Estimates, from a fitted model

Each compound, then its ML-estimated elastic constant C12 [GPa]
Dy$_{0.75}$Al$_{0.25}$Sb = 29
AgCaF$_{3}$ = 51
Sb$_{7}$W$_{3}$ = 90
YNi$_{2}$CO$_{2}$ (space group I4/mmm, No. 139) = 120
Mg0.99Mn0.01O2H2 = 43
LiClO$_{3}$ (space group P2$_{1}$3, No. 198) = 16
KLu$_{2}$F$_{7}$ = 40
Zr$_{0.8}$Sc$_{0.2}$C$_{0.94}$ = 100
ErNi2CO2 = 120
YGe$_{4}$ = 47
Ce$_{3}$Cs$_{2}$ = 6.4
NaAlI$_{2}$Cl$_{6}$ = 7.8
CeZnNi$_{4}$ = 110
Zn$_{2}$Sn = 42
Nb$_{2.44}$Mn$_{0.56}$ (space group P6$_{3}$/mmc, No. 194) = 130
ZnH2 = 20
Na$_{2}$CoCl$_{4}$ = 17
Sc2MnO4 = 140
LiCuF$_{3}$ = 40
Rh0.82Pt0.18 = 200
Mo$_{3}$Sb$_{3.7}$Te$_{3.3}$ = 60
Bi$_{0.03}$Sb$_{0.97}$ = 28
CoGe$_{2}$ = 77
HfHg3Au3 = 90
BaBrCl = 19
V$_{0.74}$Cr$_{0.26}$ = 130
Sm$_{2}$AlSbO$_{7}$ = 120
Hf$_{0.66}$Y$_{0.34}$O$_{1.909}$ = 110
CaLiF3 = 40
Tl$_{6}$Ge$_{2}$TeO$_{10}$ = 31